Provenance: each value below was estimated by a machine-learned model emulating the named method, and none was calculated or measured. Some random noise has been added.

The cluster binding energy (isolated neutral vacancy and dopants minus the neutral cluster) obtained with estimated HSE for the vacancy-centred TeZnV cluster in Ge is 3.7 eV.
What does estimated HSE give for the association energy for neutral pair from neutral constituents (energy cost of separating the pair) of the Fe-Cu pair (Fe_i–Cu_Si) in zinc blende Si0.5Ge0.5 (an ordered alloy)? 1.81 eV.
If estimated HSE is used for an interstitial Ag atom added to a complex of one vacancy and two Te on adjoining lattice sites in diamond cubic Si (Fd-3m), the resulting incremental binding energy (separate cluster and interstitial minus the combined complex, all neutral) is about 2.9 eV.
The binding energy (positive if they attract) (between neutral defects) for interstitial carbon paired with lanthanum on a lattice site in diamond-cubic germanium (Fd-3m, cubic), according to estimated HSE, is about 2.0 eV.
We report the estimated HSE binding energy of the complex (positive if bound) for neutral pair from neutral constituents for a pair made of Sn replacing Si and a H interstitial defect in zinc-blende Si$_{0.5}$Ge$_{0.5}$ (F$\bar{4}$3m, no. 216, ordered mixed crystal) as about 0.2 eV.
The table lists the estimated HSE E<sub>bind</sub> for neutral pair from neutral constituents (positive means attraction) for Cd on Si's site next to interstitial Sc in zinc-blende SiGe (F-43m, an ordered alloy) as 2.0 eV.
The value we adopt for the estimated HSE incremental interstitial binding energy of a vacant site bordered by one N in substitutional positions in diamond-cubic Ge (Fd-3m) with a single Cr interstitial attached (remark: all defects neutral) is 4.3 eV.
Next is the Ag_i defect attached to a complex of one vacancy and three Ga on adjoining lattice sites in Ge, where estimated HSE puts the capture energy (drop in energy on adding one neutral interstitial to the neutral cluster) at 3.4 eV.
What does estimated HSE give for the overall binding energy of a vacant site bordered by two P and one Mg in substitutional positions in diamond cubic Si (Fd-3m, no. 227) (remark: all defects neutral)? about 5.73 eV.
For the binding energy of the complex for neutral pair from neutral constituents (positive = bound) for Au in an interstitial position next to a substitutional Ru atom in Ge (germanium), the estimated HSE value is 1.1 eV.
With the estimated HSE functional, the binding energy (positive if they attract) (between neutral defects) for In on Si's site next to Pd on Si's site in diamond cubic Si (Fd-3m) works out to about 1.26 eV.
